Estimates from a network trained on simulations for materials that may not exist (not first-principles results).

ML-r²SCAN+rVV10 run on C8H12Br2Ni (P-1) finished: estimated E_gap = 2.08 eV
ML-DFT-r2SCAN run on amorphous Al2O3 with a HfSr overlayer (remark: a learned potential made the glass) finished: W_sep (unrelaxed) = 2.47 J/m^2
an ML model of a learned potential run on Si0.84Al0.16O1.92 glass finished: ρ = 2.24 g/cm³
ML-DFT-r2SCAN run on Ba6PdP (C2/m) finished: ρ(300 K) = 91 uOhm cm
ML-DFT-r2SCAN run on (112) Au5AgSi surface (P4/mmm, #123) finished: γ_surf = 0.82 J/m^2
ML-r²SCAN+rVV10 run on fluorite-type NiSi2(110)/monoclinic TaON(11-1) interface (remark: this method failed a lab check) finished: work of separation = 1.34 J/m^2
ML-DFT-r2SCAN run on (100) LaNbRu2 surface (F-43m, #216) finished: γ_surf = 1.08 J/m^2
ML-DFT-r2SCAN run on VW6Mo (Cmmm, #65), one tungsten and one molybdenum atom with their lattice sites swapped, charge: 0 finished: defect formation energy E_form of a closely spaced antisite pair = 0.06 eV
ML-DFT-HSE06 run on Al2Se3 (Cc, #9), arsenic on the selenium site (AsSe) (remark: further charges may be stable) finished: acceptor ionization energy (0/−1) = 0.84 eV
ML-r²SCAN+rVV10 with HSE06 band edges run on Pm-3m ScPd3(111) on P-3m1 BaMg2As2(0001) (remark: this method failed a lab check) finished: ΦBn = 0.49 eV
ML-RPBE run on (10-17) NiAu2 surface (R-3m, #166) finished: ΔE_O (RPBE) = 1.49 eV
ML-DFT-r2SCAN run on TiRuOsSi (F-43m, #216) (remark: without LO-TO splitting) finished: highest-frequency Γ mode without LO–TO splitting = 296 1/cm